* Li impurity in Al at T = 800 K: ML-DFT-r2SCAN Gibbs free energy of grain boundary segregation -0.21 eV
* Mn impurity in Ag at T = 900 K: ML-DFT-r2SCAN Gibbs free energy of grain boundary segregation -0.01 eV
* Fe impurity in Cu at T = 700 K: ML-DFT-r2SCAN Gibbs free energy of grain boundary segregation -0.14 eV
* Tl impurity in Cu at T = 450 K: ML-DFT-r2SCAN Gibbs free energy of grain boundary segregation -0.76 eV
* Se impurity in Mo at T = 800 K: ML-DFT-r2SCAN Gibbs free energy of grain boundary segregation -1.43 eV
* Ru impurity in Ta at T = 550 K: ML-DFT-r2SCAN Gibbs free energy of grain boundary segregation -0.44 eV
* Ba impurity in W at T = 900 K: ML-DFT-r2SCAN Gibbs free energy of grain boundary segregation -3.05 eV
* Au in Cu at 550 K: ML-DFT-r2SCAN Gibbs free energy of grain boundary segregation -0.33 eV
* Y impurity in Mo at T = 400 K: ML-DFT-r2SCAN Gibbs free energy of grain boundary segregation -1.46 eV
* Cd impurity in Co at T = 500 K: ML-DFT-r2SCAN Gibbs free energy of grain boundary segregation -0.68 eV
* Pb impurity in Ag at T = 900 K: ML-DFT-r2SCAN Gibbs free energy of grain boundary segregation -0.27 eV
* Br in Au at 750 K: ML-DFT-r2SCAN Gibbs free energy of grain boundary segregation -0.54 eV
* Tc impurity in Ir at T = 650 K: ML-DFT-r2SCAN Gibbs free energy of grain boundary segregation -0.06 eV
* Cl impurity in Ta at T = 600 K: ML-DFT-r2SCAN Gibbs free energy of grain boundary segregation -1.94 eV
* O impurity in Ni at T = 550 K: ML-DFT-r2SCAN Gibbs free energy of grain boundary segregation -1.32 eV
* Zn impurity in Al at T = 400 K: ML-DFT-r2SCAN Gibbs free energy of grain boundary segregation -0.16 eV
* Nb impurity in Ru at T = 550 K: ML-DFT-r2SCAN Gibbs free energy of grain boundary segregation -0.32 eV
* Ba impurity in Cu at T = 700 K: ML-DFT-r2SCAN Gibbs free energy of grain boundary segregation -2.29 eV
* Ba impurity in W at T = 700 K: ML-DFT-r2SCAN Gibbs free energy of grain boundary segregation -3.07 eV
* O impurity in Ti at T = 600 K: ML-DFT-r2SCAN Gibbs free energy of grain boundary segregation -0.09 eV
* Ge impurity in Cu at T = 450 K: ML-DFT-r2SCAN Gibbs free energy of grain boundary segregation -0.40 eV
* Ru impurity in Ir at T = 400 K: ML-DFT-r2SCAN Gibbs free energy of grain boundary segregation -0.10 eV
* La in hcp Co at 750 K: ML-DFT-r2SCAN Gibbs free energy of grain boundary segregation -1.80 eV
* C impurity in W at T = 900 K: ML-DFT-r2SCAN Gibbs free energy of grain boundary segregation -2.78 eV